Estimated by a model fitted to DFT

Ga2O3 (C2/m), Ta_Ga–V_Ga pair, q = -1, β-phase
functional: surrogate r2SCAN
diffusion barrier: 2.65 eV

cubic InP (F-43m), C-on-P substitution directly beside a single Al atom replacing In
functional: ML-estimated HSE06
complex binding energy with E_F at mid-gap: -0.08 eV

monoclinic HfO2, Ni on Hf's site next to Ta on Hf's site
functional: ML-predicted HSE06
remark: shallow levels aren't counted
(-2/-3) level measured from the valence band maximum: 5.35 eV

wurtzite GaN (P63mc), C_N-K_i pair
functional: surrogate HSE06
binding energy (positive if they attract) (C_N(0) + K_i(+1) → C_N–K_i(+1)): 0.26 eV

2H-AlN, nearest-neighbour configuration of interstitial Na and one Sn atom in place of a host Al atom
functional: surrogate HSE06
binding energy of the complex formed via Sn_Al(-1) + Na_i(-1) → Sn_Al–Na_i(-2): 1.2 eV

rhombohedral LaAlO3 (R-3c), Zn on Al's site next to interstitial C
functional: surrogate HSE06
pair binding energy at total charge -3: -0.04 eV

zinc-blende SiC, vacant C site and Cr at an interstitial site side by side
functional: estimated HSE06
binding energy (positive if they attract) (v_C(+2) + Cr_i(+1) → v_C–Cr_i(+3)): 0.81 eV

low quartz (SiO2), Ag occupying one Si site adjacent to the Na_i defect
functional: ML-predicted HSE06
remark: shallow levels aren't counted
ε(+1/0) referenced to the valence band edge: 0.77 eV